Approximate values: calculated results with some random noise added.

Entry for Hf3Co deposited on a-SiO2 (remark: a learned potential made the glass): approximate r2SCAN unrelaxed W_ad = about 3.75 J m-2.
When Si substituting for Ge at the interface between GaAs and the Ge(001) substrate (1.55×10¹⁴ per cm²) is treated with approximate r2SCAN, the interfacial segregation energy (Ge bulk reference) is -0.05 eV.
Note that the approximate r2SCAN (VASP, relaxed, k points: 3) energy change on segregation from the bulk for the P-for-Si substitution in layer 1 of wide a-Ti0.50Si0.50/Si interface sample 4 (site 6, NN: 4 Ti + 3 Si) is -0.7 eV.
For reference, the approximate r2SCAN+rVV10 work per unit area to rigidly separate the interface for monolayer antimonene on Au(100) is 0.9 J m-2.
The lowest energy found at a separation of 4.61 Å relative to the nearest-neighbor pair (charge state -2) for the zinc–zinc complex (Zn(Ga)–Zn(Ga)) in InGaZnO4 (P2/m, #10, an ordered alloy), according to approximate r2SCAN, is -0.17 eV.
Based on approximate r2SCAN, the energy required to form a vacancy for vacancy-assisted diffusion of substitutional molybdenum on aluminum sites in Al (Fm-3m, #225, fcc) is estimated at 1.07 eV.
The interfacial segregation energy (Si bulk reference) for Sb in place of Ge or Si at the interface of Si0.5Ge0.5 on Si(001) (1.69×10¹⁴ per cm²) (remark: the alloy is an ordered stand-in), according to approximate r2SCAN, is about 0.00 eV.
Entry for Pd migration by the vacancy mechanism in Rh (Fm-3m, fcc, on Rh's site, paired with a vacancy of Rh): approximate r2SCAN E_bind of the vacancy-impurity complex (attractive if > 0) = about 0.15 eV.
Using approximate HSE06, we find that the E_bind (positive if bound) for E_F = E_v + E_g/2 for F on O's site next to interstitial F in InGaZnO4 (P2/m, an ordered alloy) (remark: F_i can rearrange into a lower defect) is about 1.21 eV.
For the nitrogen–nitrogen complex (N(O)–N(O)) in m-HfO2 (remark: N_O–N_O(+6) may not be converged), the approximate PBE0 transition level (6+/4+) above E_v is about 0.6 eV.
